Estimates, from a fitted model

Columns: ML-estimated bandgap [eV]; ML-estimated Debye temperature [kelvins]; ML-estimated formation energy [eV/at.]; ML-estimated volume per atom [Å³]
K2Gd2Bi2S9 1.58 212 -1.23 25.5
YbTlS2 (R-3m) 1.73 195 -1.53 24.8
Ba2ZnP2 1.28 242 -1.05 28.9
Ba6Er3MnN3O19 2.18 350 -2.62 14.29
LaAsMoO6 3.32 338 -2.41 14.11
Zn4Bi6Te12Se 0.43 168 -0.31 30.8
YbTe0.98Se0.02 1.69 191 -1.80 32.0
Li3TbSb2 (P-3m1) 0.49 301 -0.90 21.2